In2GaAlP4 (space group #7) was studied in ML-r2SCAN+rVV10, where its G equals 42.4 GPa.
Within ML-DFT (r2SCAN), a dilute Ir impurity in scandium (Sc) (space group #194) is found to have a solution energy relative to the elemental solute of -1.42 eV.
Within ML-DFT (r2SCAN), non-crystalline (B2O3)0.316(CaO)0.408(SiO2)0.276 (remark: a learned potential made the glass) is found to have a static relative permittivity of 6.89.
Within ML-DFT (r2SCAN), a dilute Cu solute in Ta (space group Im-3m) is found to have a solution energy relative to the elemental solute of 0.69 eV.